Surrogate-model predictions

ML-predicted HSE run on zincblende CSi, Be_Si-Sn_C complex (remark: shallow levels aren't counted) finished: charge-state transition level (-/0) referenced to the VBM = 1.65 eV
ML-predicted HSE run on alpha-Al2O3, V_O-Ni_i complex finished: pairing energy (neutral pair from neutral constituents, energy cost of separating the pair) = 1.32 eV
surrogate HSE run on monoclinic HfO2 (P21/c), Ag on Hf's site next to Si on Hf's site finished: pairing energy (Ag_Hf^{2-} + Si_Hf^{0} ⇌ (Ag_Hf–Si_Hf)^{2-}, energy cost of separating the pair) = 1.08 eV